Estimates for ideal, clean interfaces

We ran ML-predicted r2SCAN+rVV10 on chalcopyrite CuBS2(110)/tetragonal BAsO4(100) and found that its work of separation per unit area is 0.32 J/m².
When rhombohedral Ti8C5(0001)/monoclinic MnPS3(001) is calculated with ML-predicted r2SCAN+rVV10 (remark: this method failed a lab check: work of separation), the work of separation per unit area is 3.33 J/m².
We ran ML-predicted r2SCAN+rVV10 on P4/mmm FePt(100) on I41/amd MoB(001) and found that its work of separation per unit area is 4.74 J/m².
We ran ML-predicted r2SCAN+rVV10 on orthorhombic Ag2O3(110)/rhombohedral CaCO3(0001) and found that its work of separation per unit area is 1.19 J/m².
When P213 PdGa(100) on Pnma TiSi(110) is calculated with ML-predicted r2SCAN+rVV10, the work of separation per unit area is 2.41 J/m².
We ran ML-predicted r2SCAN+rVV10 on Ag(111) on a SrVO3(110) substrate (remark: this method has passed no lab check, and failed one on pairs that react) and found that its interface separation energy is 0.78 J/m².
We ran ML-predicted r2SCAN+rVV10 on HfO2(010) [Pbca]/wurtzite-derived Zn2PN3(100) and found that its work of separation per unit area is 2.98 J/m².
When cubic CoSi(111)/trigonal MgCl2(0001) is calculated with ML-predicted r2SCAN+rVV10 (remark: this method failed a lab check: work of separation), the work of separation per unit area is 0.67 J/m².
When tetragonal WB(112)/tetragonal YSi2(001) is calculated with ML-predicted r2SCAN+rVV10, the work of separation per unit area is 2.8 J/m².
When body-centered cubic Li(111)/t-HfO2(001) is calculated with ML-predicted r2SCAN+rVV10 (remark: this method failed a lab check: work of separation), the work of separation per unit area is 1.32 J/m².
When hexagonal Cd(0001)/orthorhombic TiSi(110) is calculated with ML-predicted r2SCAN+rVV10, the work of separation per unit area is 1.45 J/m².
We ran ML-predicted r2SCAN+rVV10 on K(110) on a ReB2(11−20) substrate (remark: this method has passed no lab check, and failed one on pairs that react) and found that its interface separation energy is 1.44 J/m².
We ran ML-predicted r2SCAN+rVV10 on I4/mmm VNi3(101) on P6/mmm YB2(10-11) and found that its work of separation per unit area is 4.28 J/m².
When D0a Cu3Al(001)/tetragonal RbAlF4(100) is calculated with ML-predicted r2SCAN+rVV10 (remark: this method failed a lab check: work of separation), the work of separation per unit area is 0.45 J/m².
We ran ML-predicted r2SCAN+rVV10 on Fm-3m Rh(111) on P42/mnm CoF2(100) (remark: this method failed a lab check: work of separation) and found that its work of separation per unit area is 0.73 J/m².
When cubic ScAs(100)/cubic AuZn(111) is calculated with ML-predicted r2SCAN+rVV10, the work of separation per unit area is 1.41 J/m².